Formula & Symmetry & Theory & Result \\
\hline
AuIrNi2 & P4/mmm & ML-r2SCAN & Debye temperature 324 K \\
La6Mn3O & Cmc21 & ML-r2SCAN+rVV10 & magnetisation 0.004 T \\